Wherever a method is named below, the value is a machine-learned estimate of what it would give, not a calculation or measurement. Some random noise has been added.

Applied to the rhenium-aluminum pair (Re<sub>Si</sub>–Al<sub>Ge</sub>) in zinc-blende Si<sub>0.5</sub>Ge<sub>0.5</sub> (long-range-ordered alloy), ML-HSE06 gives the binding energy (positive if they attract) (between neutral defects) as 0.0 eV.
The work of adhesion (energy per area to part the interface into relaxed surfaces, leaving the impurity where the energy is lower) that ML-r²SCAN+rVV10 assigns to Sb(0001) deposited over 4.6 atoms/nm² of Al on fluorite-type CoSi2(111) (remark: this method has passed no lab check, and failed one on pairs that react) is about 1.25 J m⁻².
With the ML-r²SCAN functional, the interfacial segregation energy (energy at the preferred interface site, taking the semiconductor interior as zero) for interstitial vanadium at the interface between Cr3Si and Si(110) (remark: an idealized interface) works out to -2.39 eV.
The table lists the ML-HSE06 binding energy (neutral pair from neutral constituents, positive means attraction) for the H-Fe pair (H_Si–Fe_Si) in Si as 1.75 eV.
[ML-r²SCAN] The relaxed separation work (lower of the values for leaving the impurity on the film or on the substrate) for the Ag(111)/ζ-Fe2N-type W2C(101) boundary decorated with 3.5e14 atoms/cm² of S (remark: not checked against measurements) is 0.7 J m⁻².
For a single Sb atom replacing Si sitting between the Gd film and the SiGe(001) surface (remark: an idealized interface), we find the ML-r²SCAN segregation energy (final minus initial energy as the dopant leaves the semiconductor interior for the best interface site) to be -2.80 eV.
We report the ML-r²SCAN relaxed work of adhesion for the Al3Sc(111)/FeB-type TiSi(001) boundary decorated with 13.5 atoms of H per square nanometre (remark: not checked against measurements) as about 1.1 J m⁻².
The entry for Pd(001)/Si3N4(0001) (β-silicon nitride type) with 9.3e14 H atoms per square centimetre between film and substrate (remark: not checked against measurements) records the ML-r²SCAN work of separation (relaxed separated slabs minus the joined interface, per unit area, with the impurity on its preferred side) as 1.5 J m⁻².
This section concerns an overlayer of TiN(001) on FeB-type HfSi(111) with H at an areal density of 2.1 nm^-2 at the buried interface (remark: this method has passed no lab check, and failed one on pairs that react), whose relaxed work of separation in ML-r²SCAN+rVV10 is 1.4 J m⁻².
Going by ML-r²SCAN, the dopant segregation energy (positive if the dopant prefers the semiconductor interior to every interface site) for the S-on-Si substitution placed at the Ti2AlN-on-Si(110) interface (remark: an idealized interface) should be about -3.0 eV.
Result for SiC(110) (zinc blende type) covered first with a sheet density of 1.9e14 F atoms per cm² and then with Cd(0001) (remark: this method failed its lab check), ML-r²SCAN+rVV10 level, work of separation (relaxed, with the impurity staying on whichever surface gives the lower energy): about 1.5 J m⁻².
